Predictions of a model fitted to DFT for known or invented materials (not simulated directly).

| formula | symmetry | system | method | remark | result |
|---|---|---|---|---|---|
| Si–Sr–O glass (29.3 at.% Si, 6 at.% Sr and 64.7 at.% O) | - | - | ML-r2SCAN | a learned potential made the glass | predicted gap with tail states 4.37 eV |
| BiYTi2O6 | Pmc21 | - | ML-r2SCAN+U and HSE06 | - | electronic permittivity 5.56 |
| orthorhombic RaAc2O4 | Pnma | - | ML-r2SCAN, quasi-harmonic to first order | - | mean linear thermal expansion at 300 K by r2SCAN 11.6 10⁻⁶/K |
| (110)-oriented orthorhombic ScRh6Ga5 surface | Cmmm | - | ML-BEEF-vdW, on RPBE's structures | - | adsorption energy of OOH by BEEF-vdW 2.83 eV |
| hexagonal ordered ZnTe0.5Se0.5 | P6_3/mmc | - | ML-r2SCAN | - | electronic permittivity by r2SCAN 7.71 |
| Si–Al–B–O–N glass (21.5 at.% Si, 12.9 at.% Al, 3.4 at.% B, 51.6 at.% O and 10.6 at.% N) | - | - | ML-r2SCAN with HSE06's shift | a learned potential made the glass; this method failed a lab check | predicted Tauc gap 5.90 eV |
| P–Si–O–N glass (17.8 at.% P, 17.8 at.% Si, 32.8 at.% O and 31.5 at.% N) | - | - | ML-r2SCAN | a learned potential made the glass | static dielectric constant 6.20 |
| rhombohedral Ba4HfMn2GaRu15 | R32 | - | ML-r2SCAN | - | plasma frequency 2.31 eV |
| HfTeSe glass (atomic ratio Hf:Te:Se = 37:35:28) | - | - | ML-r2SCAN | a learned potential made the glass | static dielectric constant 19.4 |
| tetragonal ScGeF7 | P-4m2 | - | ML-r2SCAN and HSE06 | - | electronic permittivity 2.19 |
| alpha-Mg2GeO4 | - | substitutional aluminum on the germanium site | ML-HSE06 | further charges may be stable | transition level above valence band (0/-1) 1.34 eV |
| Sc3Se5 | Cmcm | - | ML-r2SCAN+rVV10 | - | shear modulus 26.7 GPa |
| triclinic ordered Ba2GeTe2.5Se1.5 | P1 | - | ML-r2SCAN+rVV10 | - | bulk modulus 28.3 GPa |
| Na2HfSi2O7 | P-1 | (010) surface, from the bulk band edges | ML-r2SCAN | - | ionization potential 6.13 eV |
| (31-2)-oriented monoclinic Na2Sc3Te6 surface | C2/m | - | ML-r2SCAN | - | surface energy 0.31 J/m² |
| tetragonal NpAs2 | P4/nmm | - | ML-r2SCAN | - | predicted band gap 0.00 eV |
| (001)-oriented monoclinic TlSc5S8 surface | C2/m | - | ML-BEEF-vdW, on RPBE's structures | - | adsorption energy of O by BEEF-vdW 1.12 eV |
| monoclinic AgC12B2H8Cl | C2 | - | ML-r2SCAN and r2SCAN+rVV10 | - | electronic permittivity 4.00 |
| amorphous Si53Al47 oxynitride with 27% N | - | - | ML-HSE06 | a learned potential made the glass | predicted gap with tail states 4.56 eV |
| tetragonal LaBe8S4 | I4/mmm | - | ML-r2SCAN | - | bulk modulus 84 GPa |
| monoclinic CsAgTeS3 | P2_1/c | interstitial tellurium | ML-r2SCAN+rVV10 with HSE06 band edges | further charges may be stable | transition level above valence band (+1/0) 0.96 eV |
| Nb2Se3 contact on Ge(001) | - | - | ML-r2SCAN | - | interface energy 0.90 J/m² |
| Na2MgZnP2 | P3m1 | - | ML-r2SCAN | - | formation energy -0.63 eV per atom |
| orthorhombic MgCN2 | Cmc2_1 | - | ML-r2SCAN | - | shear modulus 30.7 GPa |
| orthorhombic SrW5Si3 | Cmmm | - | ML-r2SCAN | - | plasma frequency 3.22 eV |
| CaO(100) (Fm-3m)/Te2O5(10-1) (P2_1) | - | - | ML-r2SCAN+rVV10 with HSE06 band edges | - | valence offset (film less substrate) 1.30 eV |
| RbSmGaH7 | I4/mmm | - | ML-r2SCAN | - | formation energy -0.33 eV per atom |
| bilayer GaBrSe | - | - | ML-r2SCAN+rVV10 | this method failed a lab check | work of separation 0.204 J/m² |
| orthorhombic ThPtZn3 | Cmcm | - | ML-r2SCAN | - | plasma frequency 4.06 eV |
| cubic Mg3Sn | Pm-3n | - | ML-r2SCAN | - | predicted band gap 0.00 eV |
| tetragonal LaCoON | P4/nmm | - | ML-r2SCAN | - | formation energy -1.66 eV per atom |
| monoclinic GaO4 | C2/m | - | ML-r2SCAN+rVV10 | - | predicted band gap 1.01 eV |